Estimates, from a fitted model

Columns: ML-estimated C_44 [GPa]; ML-estimated bulk modulus B [GPa]; ML-estimated Debye characteristic temperature [K]; ML-estimated enthalpy of formation [eV/atom]; ML-estimated shear modulus [GPa]
intermetallic Ho3Rh2, 23.3, 87, 186, -0.78, 23
manganese platinum oxide MnPtO2, 51, 187, 362, -1.4, 68
Mg2.48Sn1.52, 28.6, 40.3, 301, -0.23, 26
KPI6, 6.1, 9.4, 97.1, -0.45, 4.5
ScV2, 23.7, 105, 276, -0.02, 26
Al1.9As2.43Ca0.081Mg0.069Mn2.925S12Si0.57, 17.9, 30.3, 269, -0.80, 17
rubidium strontium fluoride RbSrF3, 16.3, 42.7, 295, -3.7, 22
intermetallic BiK, 7.3, 16.6, 127, -0.44, 8
cesium potassium fluoride Cs0.9K0.1F, 7.5, 25.3, 176, -2.9, 10
indium hydride InH3, 9.4, 16.4, 230, 0.33, 12
AgSi, 40.5, 92, 306, 0.09, 38
intermetallic Ti6Pb5, 47.1, 90, 239, -0.23, 43
intermetallic ScInFe2, 70, 106, 340, -0.26, 49
gallium cobalt arsenide GaCoAs (F-43m), 60, 124, 350, -0.34, 59
Al0.99Ni0.01CO3, 62, 127, 757, -2.4, 80
MgPb3I2O9, 28.1, 50, 233, -1.1, 25
ruthenium carbide RuC2, 156, 318, 732, 0.26, 180
manganese nitride MnN2, 34.6, 104, 490, 0.06, 57
Zn2SiPd3S7, 24.1, 66, 271, -0.67, 26
cerium lanthanum telluride Ce0.99La0.01Te1.85 (P4/nmm), 26.7, 59, 201, -1.5, 28
NiSn2, 28.7, 96, 243, -0.24, 37
Li8OsO6, 69, 88, 594, -1.9, 55
Sb2.9Te4.1Mo3, 50.0, 68, 234, -0.24, 42
IClO4, 12.3, 18.2, 197, -0.10, 12
Ge5N6 (P3221), 82, 172, 567, -0.24, 90
vanadium titanium nitride V0.8Ti0.2N, 135, 271, 752, -1.3, 140
Ta2GePd2, 88, 208, 275, -0.43, 69
Bi1.37Sb0.506Pb0.044Pd, 24.3, 77, 166, -0.28, 23
intermetallic Ta0.43W0.57, 107, 263, 320, -0.10, 110
intermetallic Ta0.53V0.47, 53, 171, 271, -0.04, 53
Ni3.04Al0.8096Ca0.0704Ta0.08, 113, 177, 450, -0.37, 79
P0.9V0.1, 19.4, 50, 389, -0.23, 39